# Approximate values from a learned model for possibly hypothetical materials

Calculations on a (10-1)-oriented surface of triclinic K₄MgO₄ (space group P-1) with ML-DFT (r2SCAN) yield an adsorption energy of OOH by r2SCAN of 2.8 eV.

Calculations on a (010)-oriented surface of orthorhombic V₅In (space group Cmmm) with ML-DFT (r2SCAN) yield an adsorption energy of OH by r2SCAN of -2.2 eV.

With ML-RPBE, we obtain for the (001) surface of Ta4SmC4 (space group I4/m) an adsorption energy of O by RPBE of -1.8 eV.

Calculations on a (110)-oriented surface of tetragonal Rb₂CaSnSe₄ (space group I-42m) with an ML model of the study of adsorption in HSE06 (starting from r2SCAN+rVV10's structures) yield an adsorption energy of H by HSE06 of 1.1 eV.

With ML-DFT (r2SCAN), we obtain for a (113)-oriented surface of tetragonal Ca₂ZrIr₄Ga₃ (space group P-4m2) an adsorption energy of S by r2SCAN of -2.6 eV.

With an ML model of the study of adsorption in HSE06 (starting from r2SCAN's structures), we obtain for a (100)-oriented surface of cubic Ti₄In₃ (space group I-43d) an adsorption energy of H by HSE06 of -1.0 eV.

Calculations on the (110) surface of SiSe2 (space group I-42d) with ML-RPBE yield an adsorption energy of H by RPBE of 0.5 eV.

With ML-RPBE, we obtain for the (100) surface of Ca2CoSbO6 (space group P21/m) an adsorption energy of H by RPBE of -1.1 eV.

With ML-DFT (r2SCAN), we obtain for a (40-3)-oriented surface of monoclinic LaC₂ (space group C2/m) an adsorption energy of S by r2SCAN of -1.9 eV.

Calculations on a (10-12)-oriented surface of trigonal CaTiIrO₆ (space group P-31c) with ML-DFT (r2SCAN) yield an adsorption energy of F by r2SCAN of 0.4 eV.

Calculations on a (011)-oriented surface of orthorhombic ZrPtAl (space group Pnma) with ML-BEEF-vdW, on RPBE's structures yield an adsorption energy of OOH by BEEF-vdW of 1.7 eV.

Calculations on a (0001)-oriented surface of rhombohedral ZrMoN₂ (space group R-3m) with ML-BEEF-vdW, on RPBE's structures yield an adsorption energy of H by BEEF-vdW of -0.6 eV.